# Neural-network predictions for possibly hypothetical materials

| Formula | Space group | System | Theory | Remark | Result |
|---|---|---|---|---|---|
| P63/mmc MoTe2(0001) on R-3m GaGeTe(0001) | - | - | ML-r²SCAN+rVV10 with HSE06 band edges | - | valence offset (film less substrate) -0.4 eV |
| amorphous Ni57B43 | - | - | ML-r2SCAN | a learned potential made the glass | formation energy -0.1 eV/atom |
| Mg<sub>4</sub>SnW<sub>2</sub>O<sub>12</sub> | R-3, #148 | - | ML-r2SCAN | - | electronic permittivity 4.3 |
| a-(La<sub>0.78</sub>Sc<sub>0.22</sub>)<sub>2</sub>O<sub>3</sub> | - | - | ML-r²SCAN+rVV10 | a learned potential made the glass | density 5.8 g/cm³ |
| MgInGa4SiSb7 | P21/c | temperature: 300 | ML-r²SCAN+rVV10 | - | mean lattice thermal conductivity with one isotope of each element at 300 K by the Boltzmann equation in r2SCAN 9 W/(m K) |
| K18Na3Ag3Sb4As4 | Cm | interstitial H | an ML model of the study of a defect (r²SCAN+rVV10, against HSE06's band edges) | further charges may be stable | defect's formation energy in mid-gap, under the growth that favours it 0.9 eV |
| LiF(110) with a Cu(111) overlayer | - | - | ML-r²SCAN+rVV10 | this method failed a lab check | work of separation 0.5 J/m² |
| amorphous Al<sub>2</sub>O<sub>3</sub>/crystalline Ta<sub>3</sub>MoN<sub>4</sub> interface, with 7 O/nm² at the interface | - | - | ML-r2SCAN | a learned potential made the glass; this method failed a lab check | effective work function 5.8 eV |
| HfGe<sub>2</sub> contact on 3C-SiC(110) | - | - | ML-r2SCAN | - | interface energy 2.0 J/m² |
| Mn<sub>2</sub>Sn<sub>2</sub>Pd<sub>3</sub>Pt<sub>9</sub> | P4/mmm, #123 | - | ML-r2SCAN | - | formation energy -0.5 eV/atom |
| Sn<sub>5</sub>As<sub>2</sub>Te<sub>8</sub> | P-3m1, #164 | - | ML-GW (G0W0@HSE06) | - | predicted band gap 0.3 eV |
| PbSnO3/Ca0.5Pb0.5ZrO3 on PrScO3(001) | - | - | an ML model of a dielectric-dependent hybrid + spin-orbit coupling | this method failed a lab check | electron barrier from the first layer into the second 1.8 eV |
| AcBe<sub>2</sub>VN<sub>4</sub> | Pmn2<sub>1</sub>, #31 | - | ML-HSE06 | - | predicted band gap 2.9 eV |
| Fr<sub>3</sub>AlNiWF<sub>12</sub> | P-3m1, #164 | - | ML-HSE06 | - | predicted band gap 2.3 eV |
| In<sub>0.5625</sub>Ga<sub>0.4375</sub>P–GaAs heterointerface on a (001) GaAs<sub>0.6875</sub>P<sub>0.3125</sub> substrate | - | - | ML-HSE06 + spin-orbit coupling | this method failed a lab check | hole barrier from the first layer into the second -0.5 eV |
| Mn<sub>3</sub>Nb<sub>6</sub>Mo<sub>2</sub>O<sub>21</sub> | R3m, #160 | vacancy-mediated O self-diffusion, ion charge: -2, path: the easiest | ML-r²SCAN+U on a learned potential's paths | - | migration barrier 0.9 eV |
| Fddd BaAu2P4(001) on P3121 BeF2(10-11) | - | - | ML-r²SCAN+rVV10 | this method failed a lab check | work of separation 0.5 J/m² |
| InTaO<sub>4</sub>(−111) with a Sn(100) overlayer | - | - | ML-r²SCAN+rVV10 with HSE06 band edges | - | electron barrier 1.9 eV |
| SrSi<sub>23</sub>(111) slab | Pm-3n, #223 | - | ML-RPBE | - | adsorption energy of H by RPBE -0.6 eV |
| Li<sub>2</sub>LaDyCu<sub>4</sub>Si<sub>2</sub> | P4/mmm, #123 | - | ML-r2SCAN | - | shear modulus 42 GPa |
| Ca<sub>4</sub>Au<sub>3</sub>Sn(11-20) slab | R-3m, #166 | - | ML-RPBE | - | adsorption energy of CO by RPBE -0.5 eV |
| magnesium | I4/mmm, #139 | dilute limit of Pd doping | ML-r2SCAN | - | heat of solution from its element -1.3 eV |
| amorphous SiO2/HfO2 with an oxide layer of 75% Be and 25% W | - | - | ML-r2SCAN | a learned potential made the glass; this method failed a lab check; the HfO2 is largely crystalline | threshold shift 0.10 V |
| TlS<sub>2</sub>IO<sub>8</sub> | C2/m, #12 | - | ML-G0W0 with spin-orbit coupling | - | predicted band gap 4.9 eV |